Estimates for ideal, clean interfaces

β-Co(111)/Cu₂SiS₃(010) junction by ML-estimated r2SCAN+rVV10 (remark: this method failed a lab check: work of separation) => work of separation 2.09 J/m^2
TbMg(111)/VIr₃(110) junction by ML-estimated r2SCAN+rVV10 => work of separation 4.19 J/m^2
Ni₂In₃(101̄0)/Ca(111) junction by ML-estimated r2SCAN+rVV10 => work of separation 2.06 J/m^2
Fm-3m Cu(111) on Fm-3m PtSn2(110) by ML-estimated r2SCAN+rVV10 => work of separation 2.18 J/m^2
LiO(101̄2)/RuTe₂(110) junction by ML-estimated r2SCAN+rVV10 => work of separation 1.07 J/m^2
HfSi(110)/Gd₂BiO₂(001) junction by ML-estimated r2SCAN+rVV10 => work of separation 2.21 J/m^2
Cu(111)/SrS(100) junction by ML-estimated r2SCAN+rVV10 (remark: this method failed a lab check: work of separation) => work of separation 0.87 J/m^2
P6/mmm TaB2(0001) on Cmcm ScGe(111) by ML-estimated r2SCAN+rVV10 => work of separation 3.71 J/m^2